Properties predicted by machine learning for materials that may not exist (not first-principles results):

## melt-quenched amorphous strontium tantalum boron zinc oxide (Sr₀.₆₅Ta₀.₁₄B₀.₁₁Zn₀.₁O₁.₂₆₅)
ML-r2SCAN+rVV10 results
remark: a learned potential made the glass
energy of formation ΔEf: -2.99 eV atom⁻¹

## amorphous Ga37In35Sb28 oxide
ML-r2SCAN+rVV10 results
remark: a learned potential made the glass
energy of formation ΔEf: -1.82 eV atom⁻¹

## melt-quenched amorphous La-Ge-Si-S (17 at.% Ge, 15 at.% Si and 13 at.% S, balance La)
ML-r2SCAN+rVV10 results
remark: a learned potential made the glass
energy of formation ΔEf: -0.97 eV atom⁻¹

## melt-quenched amorphous HfScBaON (26 at.% Hf, 6.5 at.% Sc, 5.7 at.% Ba, 50.7 at.% O and 11.1 at.% N)
ML-r2SCAN+rVV10 results
remark: a learned potential made the glass
energy of formation ΔEf: -3.30 eV atom⁻¹

## melt-quenched amorphous niobium zirconium tantalum oxide (Nb₀.₅₄Zr₀.₃Ta₀.₁₆O₂.₃₅)
ML-r2SCAN+rVV10 results
remark: a learned potential made the glass
energy of formation ΔEf: -3.10 eV atom⁻¹

## melt-quenched amorphous IWO (In:W = 54:46)
ML-r2SCAN+rVV10 results
remark: a learned potential made the glass
energy of formation ΔEf: -2.06 eV atom⁻¹

## melt-quenched amorphous Se-Ge-S (28 at.% Ge and 24 at.% S, balance Se)
ML-r2SCAN+rVV10 results
remark: a learned potential made the glass
energy of formation ΔEf: -0.19 eV atom⁻¹

## amorphous 33.6La₂O₃–54TiO₂–12.4Y₂O₃ (mol%)
ML-r2SCAN+rVV10 results
remark: a learned potential made the glass
energy of formation ΔEf: -3.66 eV atom⁻¹

## melt-quenched amorphous strontium aluminum tellurium oxide (Sr₀.₅₂Al₀.₃₅Te₀.₁₃O₁.₃₀₅)
ML-r2SCAN+rVV10 results
remark: a learned potential made the glass
energy of formation ΔEf: -2.97 eV atom⁻¹

## amorphous Ba71Zr29 oxynitride with 50% N
ML-r2SCAN+rVV10 results
remark: a learned potential made the glass
energy of formation ΔEf: -2.14 eV atom⁻¹

## melt-quenched amorphous Te-Si-As-Se (23 at.% Si, 20 at.% As and 13 at.% Se, balance Te)
ML-r2SCAN+rVV10 results
remark: a learned potential made the glass
energy of formation ΔEf: -0.01 eV atom⁻¹

## melt-quenched amorphous KAlMgON (23.7 at.% K, 17.6 at.% Al, 13.8 at.% Mg, 31 at.% O and 13.9 at.% N)
ML-r2SCAN+rVV10 results
remark: a learned potential made the glass
energy of formation ΔEf: -1.99 eV atom⁻¹

## melt-quenched amorphous aluminum tellurium oxide (Al₀.₈₇Te₀.₁₃O₁.₅₆₅)
ML-r2SCAN+rVV10 results
remark: a learned potential made the glass
energy of formation ΔEf: -2.91 eV atom⁻¹

## melt-quenched amorphous Se-As-Bi (35 at.% As and 23 at.% Bi, balance Se)
ML-r2SCAN+rVV10 results
remark: a learned potential made the glass
energy of formation ΔEf: -0.11 eV atom⁻¹

## melt-quenched amorphous aluminum zirconium oxide (Al₀.₇₂Zr₀.₂₈O₁.₆₄)
ML-r2SCAN+rVV10 results
remark: a learned potential made the glass
energy of formation ΔEf: -3.36 eV atom⁻¹

## melt-quenched amorphous silicon zirconium aluminum oxide (Si₀.₉Zr₀.₀₅Al₀.₀₅O₁.₉₇₅)
ML-r2SCAN+rVV10 results
remark: a learned potential made the glass
energy of formation ΔEf: -3.01 eV atom⁻¹

## melt-quenched amorphous silicon potassium oxide (Si₀.₆₄K₀.₃₆O₁.₄₆)
ML-r2SCAN+rVV10 results
remark: a learned potential made the glass
energy of formation ΔEf: -2.82 eV atom⁻¹

## melt-quenched amorphous ZrHfAlON (14.3 at.% Zr, 11.1 at.% Hf, 10.4 at.% Al, 59.7 at.% O and 4.5 at.% N)
ML-r2SCAN+rVV10 results
remark: a learned potential made the glass
energy of formation ΔEf: -3.41 eV atom⁻¹

## melt-quenched amorphous Se-S (41 at.% S, balance Se)
ML-r2SCAN+rVV10 results
remark: a learned potential made the glass
energy of formation ΔEf: 0.10 eV atom⁻¹

## melt-quenched amorphous SiC₁.₂₅₈N₀.₉₆₈ (3.070 g/cc)
ML-r2SCAN+rVV10 results
remark: a learned potential made the glass
energy of formation ΔEf: -0.23 eV atom⁻¹

## melt-quenched amorphous Ge-Si (12 at.% Si, balance Ge)
ML-r2SCAN+rVV10 results
remark: a learned potential made the glass
energy of formation ΔEf: 0.20 eV atom⁻¹

## melt-quenched amorphous Se-S-Sb-Si (21 at.% S, 21 at.% Sb and 15 at.% Si, balance Se)
ML-r2SCAN+rVV10 results
remark: a learned potential made the glass
energy of formation ΔEf: -0.33 eV atom⁻¹

## melt-quenched amorphous SiNbPON (21 at.% Si, 9.2 at.% Nb, 3.7 at.% P, 49.5 at.% O and 16.5 at.% N)
ML-r2SCAN+rVV10 results
remark: a learned potential made the glass
energy of formation ΔEf: -2.35 eV atom⁻¹

## melt-quenched amorphous In-S-Si (31 at.% S and 29 at.% Si, balance In)
ML-r2SCAN+rVV10 results
remark: a learned potential made the glass
energy of formation ΔEf: -0.28 eV atom⁻¹

## melt-quenched amorphous AlLuON (35 at.% Al, 10.5 at.% Lu, 27.3 at.% O and 27.3 at.% N)
ML-r2SCAN+rVV10 results
remark: a learned potential made the glass
energy of formation ΔEf: -2.35 eV atom⁻¹

## amorphous In92Ti5Al3 oxide
ML-r2SCAN+rVV10 results
remark: a learned potential made the glass
energy of formation ΔEf: -1.92 eV atom⁻¹

## melt-quenched amorphous HfAlON (24.8 at.% Hf, 11.7 at.% Al, 56.6 at.% O and 7 at.% N)
ML-r2SCAN+rVV10 results
remark: a learned potential made the glass
energy of formation ΔEf: -3.34 eV atom⁻¹

## a-Fe-Ni-Hf-Ge (10 at.% Ni, 6 at.% Hf and 5 at.% Ge, balance Fe)
ML-r2SCAN meta-GGA results
remark: a learned potential made the glass
energy of formation ΔEf: 0.05 eV atom⁻¹

## melt-quenched amorphous Si-Ge-Te (32 at.% Ge and 29 at.% Te, balance Si)
ML-r2SCAN+rVV10 results
remark: a learned potential made the glass
energy of formation ΔEf: 0.13 eV atom⁻¹

## melt-quenched amorphous bismuth zirconium oxide (Bi₀.₉₁Zr₀.₀₉O₁.₅₄₅)
ML-r2SCAN+rVV10 results
remark: a learned potential made the glass
energy of formation ΔEf: -1.53 eV atom⁻¹

## amorphous Co59Fe26Ta15
ML-r2SCAN meta-GGA results
remark: a learned potential made the glass
energy of formation ΔEf: 0.06 eV atom⁻¹

## melt-quenched amorphous lanthanum hafnium barium oxide (La₀.₅₆Hf₀.₂₆Ba₀.₁₈O₁.₅₄)
ML-r2SCAN+rVV10 results
remark: a learned potential made the glass
energy of formation ΔEf: -3.62 eV atom⁻¹